Estimated by a model fitted to DFT

Calculations on the C_W-Ca_W complex in bulk 2H-WS2 with surrogate HSE06 yield an energy lowering upon pairing, C_W(0) + Ca_W(-1) → C_W–Ca_W(-1) of 1.48 eV.
With surrogate HSE06, we obtain for C occupying one N site and one Te atom in place of a host N atom side by side in β-Si3N4 a reaction energy gain for C_N(+1) + Te_N(+1) → C_N–Te_N(+2) of 0.38 eV.
With ML-predicted HSE06, we obtain for the K_Si-Se_Si complex in silicon a binding energy (positive if they attract) (K_Si(-1) + Se_Si(+1) → K_Si–Se_Si(0)) of 2.56 eV.
Calculations on a single Mg atom replacing Si in the first coordination shell of Pt on the C sublattice in 4H-SiC with estimated HSE06 yield a binding energy of the pair in charge state -1 of 2.17 eV.
Calculations on B on Y's site next to C on O's site in bixbyite Y2O3 with ML-HSE06 yield a fixed-charge binding energy (q = 0) of 2.06 eV.
With estimated HSE06, we obtain for Si on the O sublattice directly beside W occupying one Hf site in polar orthorhombic HfO2 a neutral complex dissociation energy of 2.63 eV.
Calculations on substitutional Ga on the In site as a nearest neighbour of the Mg_In substitutional defect in CuAu-I ordered InGaAs2 (P-4m2) (an ordered alloy) with surrogate HSE06 yield a binding energy when E_F lies at the conduction band's bottom of -0.05 eV.
Calculations on the Ag_Mg-V_Mg pair in MgO (Fm-3m) with estimated HSE06 yield an energy released by the reaction Ag_Mg(0) + v_Mg(0) → Ag_Mg–v_Mg(0) of 1.04 eV.